ML-r²SCAN+rVV10 predicts that hexagonal Sr(0001)/anti-bixbyite Mg3P2(110) (remark: this method failed a lab check) has an ideal work of separation (W_sep) of 1.20 J/m².